Approximate values from a learned model for materials that may not exist.

Formula; Symmetry; Theory; Result
Ni(111) on BaF2(110) (fluorite structure); -; ML-r2SCAN+rVV10 with HSE06 band edges; ΦBn 3.72 eV
ReSi4W; Cmmm, no. 65; ML-r2SCAN; plasma frequency ωp 3.23 eV
Ba2Ni4SbAs3; P-4m2; ML-r2SCAN; plasma frequency ωp 3.70 eV
InTiOF5; P4/mcc; ML-r2SCAN; compression modulus 79 GPa